Estimated by a model fitted to DFT

Crystal  Space group  Case  Functional  Remark  Result
argutite (GeO2)  -  La–H defect pair (La_{Ge}–H_{i})  estimated HSE06  -  binding energy of the complex (positive = bound) for (La_{Ge}-H_{i}) (q = +1) formed from La_{Ge} (q = 0) + H_{i} (q = +1) 0.55 eV
zinc-blende Si0.5Ge0.5  No. 216  C–N defect pair (C_{Ge}–N_{Ge}), compositionally ordered alloy  surrogate HSE06  -  binding energy of the complex (positive = bound) for (C_{Ge}-N_{Ge}) (q = -1) formed from C_{Ge} (q = 0) + N_{Ge} (q = -1) 0.23 eV
α-quartz SiO2  -  Zr–Cr defect pair (Zr_{Si}–Cr_{i})  ML-HSE06  -  binding energy of the complex (positive = bound) for EF at the CBM 0.72 eV
beta-Si3N4  P63/m  Hf on Si's site next to P on N's site  estimated HSE06  shallow levels aren't counted  ε(0/−) − Ev 4.27 eV
zinc-blende GaP  No. 216  Li–N defect pair (Li_{i}–N_{i})  surrogate HSE06  -  binding energy of the complex (positive = bound) for neutral defects 2.18 eV
monoclinic HfO2  -  Lu–Te defect pair (Lu_{Hf}–Te_{O})  estimated HSE06  shallow levels aren't counted  ε(+/−) − Ev 2.3 eV
zinc-blende GaAs  F-43m  Ga on As's site next to interstitial C  ML-predicted HSE06  shallow levels aren't counted  ε(2+/+) − Ev 0.07 eV
2H-WS2  No. 194  Ga–vacancy defect pair (Ga_{W}–Va_{W})  ML-HSE06  -  binding energy of the complex (positive = bound) for (Ga_{W}-Va_{W}) (q = 0) formed from Ga_{W} (q = 0) + Va_{W} (q = 0) 1.13 eV
diamond-cubic Ge  -  Bi–Li defect pair (Bi_{Ge}–Li_{i})  ML-estimated HSE06  -  binding energy of the complex (positive = bound) for neutral defects 0.06 eV
4H-SiC  P63mc  Si on C's site next to a vacancy of Si  ML-HSE06  -  binding energy of the complex (positive = bound) for (Si_{C}-Va_{Si}) (q = -2) formed from Si_{C} (q = 0) + Va_{Si} (q = -2) 2.52 eV
molybdenite (MoS2)  No. 194  N–C defect pair (N_{S}–C_{i})  estimated HSE06  -  binding energy of the complex (positive = bound) for neutral defects 2.61 eV
diamond cubic Si  No. 227  N–Cr defect pair (N_{Si}–Cr_{i})  ML-estimated HSE06  -  binding energy of the complex (positive = bound) for (N_{Si}-Cr_{i}) (q = +1) formed from N_{Si} (q = 0) + Cr_{i} (q = +1) 1.19 eV